## CaMgTl4Pb2O12 (space group Cmm2, orthorhombic)
ML-DFT-r2SCAN results
remark: without LO-TO splitting
highest optical phonon frequency at Γ: 591 cm⁻¹

## Sr2Ca3ThH14 (space group Immm, orthorhombic)
ML-DFT-r2SCAN results
remark: without LO-TO splitting
highest optical phonon frequency at Γ: 1332 cm⁻¹

## Sc5Zn3Sn2Sb3 (space group P21/c, monoclinic)
ML-r2SCAN+rVV10 results
remark: without LO-TO splitting
highest optical phonon frequency at Γ: 252 cm⁻¹

## Na2(NH3)2B12H12 (space group P-3m1)
ML-r2SCAN+U+rVV10 results
remark: without LO-TO splitting
highest optical phonon frequency at Γ: 3062 cm⁻¹

## PdP2O7 (space group P21/c)
ML-DFT-r2SCAN results
remark: without LO-TO splitting
highest optical phonon frequency at Γ: 1200 cm⁻¹

## strontium metaniobate (SrNb2O6) (space group C2/m, monoclinic)
ML-DFT-r2SCAN results
remark: without LO-TO splitting
highest optical phonon frequency at Γ: 837 cm⁻¹

## Be4Zn2Ge3TeN6O2 (space group P21, monoclinic)
ML-DFT-r2SCAN results
remark: without LO-TO splitting
highest optical phonon frequency at Γ: 896 cm⁻¹

## Ho15Tl4Cr2O36 (space group C2, monoclinic)
ML-r2SCAN+U results
remark: without LO-TO splitting
highest optical phonon frequency at Γ: 722 cm⁻¹

## NH4GdV4O12 (space group C2/c, monoclinic)
ML-DFT-r2SCAN results
remark: without LO-TO splitting
highest optical phonon frequency at Γ: 3515 cm⁻¹

## Ra2Y2SiAg2S8 (space group Pnma)
ML-DFT-r2SCAN results
remark: without LO-TO splitting
highest optical phonon frequency at Γ: 512 cm⁻¹

## Co2(PO4)Cl (space group Pna21)
ML-r2SCAN+U results
remark: without LO-TO splitting
highest optical phonon frequency at Γ: 1160 cm⁻¹

## KNaPo (space group Pnma, orthorhombic)
ML-DFT-r2SCAN results
remark: without LO-TO splitting
highest optical phonon frequency at Γ: 160 cm⁻¹

## SrClF4 (space group I4/mcm, tetragonal)
ML-DFT-r2SCAN results
remark: without LO-TO splitting
highest optical phonon frequency at Γ: 534 cm⁻¹

## Ag2GaScS4 (space group Pmn21, orthorhombic)
ML-DFT-r2SCAN results
remark: without LO-TO splitting
highest optical phonon frequency at Γ: 379 cm⁻¹

## Ho(SiO3)F (space group Pc, monoclinic)
ML-DFT-r2SCAN results
remark: without LO-TO splitting
highest optical phonon frequency at Γ: 1049 cm⁻¹

## Tm3Au3Bi4 (space group I-43d)
ML-DFT-r2SCAN results
remark: without LO-TO splitting
highest optical phonon frequency at Γ: 148 cm⁻¹

## WP5O15 (space group P21/m, monoclinic)
ML-PBEsol+U results
remark: without LO-TO splitting
highest optical phonon frequency at Γ: 1386 cm⁻¹

## D8m pentatungsten trisilicide
ML-DFT-r2SCAN results
remark: without LO-TO splitting
highest optical phonon frequency at Γ: 470 cm⁻¹

## AgCuF4 (space group C2/c)
ML-DFT-r2SCAN results
remark: without LO-TO splitting
highest optical phonon frequency at Γ: 522 cm⁻¹

## La2TiO5 (space group P21/c, monoclinic)
ML-DFT-HSE06 results
remark: without LO-TO splitting
highest optical phonon frequency at Γ: 855 cm⁻¹

## Sr3GeS4 (space group Pmm2, orthorhombic)
ML-DFT-r2SCAN results
remark: without LO-TO splitting
highest optical phonon frequency at Γ: 263 cm⁻¹

## Rb2MnOF4 (space group Cmcm, orthorhombic)
ML-DFT-r2SCAN results
remark: without LO-TO splitting
highest optical phonon frequency at Γ: 889 cm⁻¹

## Au(O2)F (space group C2221, orthorhombic)
ML-DFT-r2SCAN results
remark: without LO-TO splitting
highest optical phonon frequency at Γ: 958 cm⁻¹

## MgSe2 (space group I4122)
ML-DFT-r2SCAN results
remark: without LO-TO splitting
highest optical phonon frequency at Γ: 293 cm⁻¹